Neural-network predictions for possibly hypothetical materials:

Calculations on a chalcopyrite CuBS2 (101)/cubic SnTe (100) stack with ML-r2SCAN+rVV10 with HSE06 band edges yield a VBM of CuBS2 relative to SnTe of -1.08 eV.
With ML-r2SCAN+rVV10 with HSE06 band edges, we obtain for a monoclinic BiVO4 (010)/SnSe (100) [Pnma] stack a VBM of BiVO4 relative to SnSe of -2.71 eV.
Calculations on a tetragonal InGaP2 (112) [zincblende (110)]/cubic BaSnO3 (100) stack with ML-r2SCAN+rVV10 with HSE06 band edges yield a VBM of InGaP2 relative to BaSnO3 of 2.10 eV.
Calculations on a monoclinic NdSe2 (100)/orthorhombic PbZrO3 (001) stack with ML-r2SCAN+rVV10 with HSE06 band edges (remark: 4f levels left out) yield a VBM of NdSe2 relative to PbZrO3 of 2.27 eV.